{"compound": "WHf on amorphous HfO2", "method": "ML-r2SCAN", "remark": "a learned potential made the glass; this method failed a lab check", "effective work function of the metal on the dielectric [eV]": 3.55}
{"compound": "mercury indium selenide (Hg2InSe)", "space_group": "C2/m", "system": "(10-1) surface", "method": "ML-PBEsol", "γ_surf [J m⁻²]": 0.27}
{"compound": "Si0.51Al0.28Sc0.15Y0.06O1.6N0.1 glass", "method": "ML-r2SCAN", "remark": "a learned potential made the glass", "formation energy [eV per atom]": -3.00}
{"compound": "P6/mmm YSi2(10-11) on I41/amd TaBO4(110)", "method": "ML-r2SCAN+rVV10 with HSE06 band edges", "remark": "this method failed a lab check", "φ_Bn [eV]": 0.78}
{"compound": "ruthenium iridium oxide (RuIr2O6)", "space_group": "P42/mnm", "method": "ML-HSE06", "estimated band gap [eV]": 0.12}
{"compound": "PoTeSe", "space_group": "P213", "method": "ML-r2SCAN", "estimated band gap [eV]": 0.79}
{"compound": "Zr6Ta2NbC2N7 (10-11) surface", "space_group": "P63mc", "method": "ML-r2SCAN", "γ_surf [J m⁻²]": 2.39}
{"compound": "lithium zinc aluminum fluoride (LiZnAlF6)", "space_group": "Imma", "method": "ML-r2SCAN", "effective mass of electrons [m_e]": 0.63}
{"compound": "barium lanthanum iridium oxide (Ba3LaIr2O9)", "space_group": "P63/mmc", "method": "ML-r2SCAN", "formation energy from the elements [eV per atom]": -2.32}
{"compound": "ScAlGa5Re2Rh6 (010) surface", "space_group": "Cmmm", "method": "ML-RPBE", "ΔE_H (RPBE) [eV]": -0.22}
{"compound": "FeGa15Si8S8", "space_group": "C2", "method": "ML-r2SCAN+rVV10", "estimated band gap [eV]": 0.34}
{"compound": "crystalline Cd3HfN4 on a-Al2O3", "method": "ML-r2SCAN", "remark": "a learned potential made the glass", "rigid work of separation [J m⁻²]": 1.78}
{"compound": "SrTiO3(110)/SnS2(0001) junction", "method": "ML-r2SCAN+rVV10 with HSE06 band edges", "VBM of SrTiO3 relative to SnS2 [eV]": 0.27}
{"compound": "HfTe2/MoSSe monolayer (S side down) junction", "method": "ML-r2SCAN+rVV10", "unrelaxed W_sep [J m⁻²]": 0.26}
{"compound": "silver lithium scandium fluoride (Ag3Li3Sc2F12)", "space_group": "Ia-3d", "method": "ML-r2SCAN", "bulk modulus K [GPa]": 57}
{"compound": "P63/mmc GaSe(0001) on P-6m2 InSe(0001)", "method": "ML-r2SCAN+rVV10 with HSE06 band edges", "VBM of GaSe relative to InSe [eV]": 0.18}
{"compound": "Ni8SnGe3Sb8", "space_group": "Cmmm", "method": "ML-r2SCAN+rVV10", "estimated band gap [eV]": 0.00}
{"compound": "C16H14F3NO3", "space_group": "C2/m", "method": "ML-HSE06", "estimated band gap [eV]": 4.07}
{"compound": "GaP(110)/FeAs2(010) junction", "method": "ML-r2SCAN+rVV10 with HSE06 band edges", "VBM of GaP relative to FeAs2 [eV]": 0.05}
{"compound": "Ba3SrZr4O12", "space_group": "I4/mmm", "method": "ML-r2SCAN", "clamped-ion permittivity ε_∞ computed with the r2SCAN functional": 4.39}
{"compound": "LiGaSiO4", "space_group": "P3", "method": "ML-r2SCAN", "hole mass [m_e]": 9.1}
{"compound": "silver calcium telluride (Ag3CaTe4)", "space_group": "R3m", "method": "ML-r2SCAN+rVV10", "formation energy from the elements [eV per atom]": -0.40}
{"compound": "vanadium hafnium boride (VHfB)", "space_group": "Cmcm", "method": "ML-r2SCAN", "intraband plasma energy at the r2SCAN level [eV]": 3.82}
{"compound": "Ge26Si6Te22Se46 glass (at.%)", "method": "ML-r2SCAN+rVV10", "remark": "a learned potential made the glass", "Young's modulus [GPa]": 17.3}
{"compound": "amorphous Hf86Ni9La5 oxynitride with 42% N", "method": "ML-r2SCAN with HSE06's shift", "remark": "a learned potential made the glass; this method failed a lab check", "estimated Tauc gap [eV]": 3.28}
{"compound": "junction between InAs1−xSbx (x = 0.0625) and InP (substrate: In0.75Al0.25As(001))", "method": "ML-HSE06 + SOC", "remark": "this method failed a lab check", "VBM of InAs0.9375Sb0.0625 relative to InP [eV]": 0.53}
{"compound": "Sr4BSb2PdPt", "space_group": "C2", "method": "ML-r2SCAN+rVV10", "ħω_p [eV]": 1.89}
{"compound": "V-W-Ir compound V4WIr5", "space_group": "P4/mmm", "system": "neutral vacant vanadium site, vanadium-rich environment", "method": "ML-PBEsol", "energy of formation [eV]": 2.94}
{"compound": "Si0.8Mg0.12Sc0.08O1.45N0.26 glass", "method": "ML-HSE06", "remark": "a learned potential made the glass", "estimated bandgap with tail states [eV]": 4.72}
{"compound": "RuGa on CdZnTe2(110)", "method": "ML-r2SCAN", "interface energy E_int [J m⁻²]": 0.85}
{"compound": "glassy Fe42Co21Ta10B27 (at.%)", "method": "ML-r2SCAN", "remark": "a learned potential made the glass; the modulus is about 15% above a fully relaxed glass's", "Young's modulus [GPa]": 196}
{"compound": "In0.625Al0.375Sb/ZnS0.0625Te0.9375 on In0.625Al0.375Sb(001)", "method": "ML-HSE06 + SOC", "remark": "this method failed a lab check", "CBM of ZnS0.0625Te0.9375 relative to In0.625Al0.375Sb [eV]": 0.21}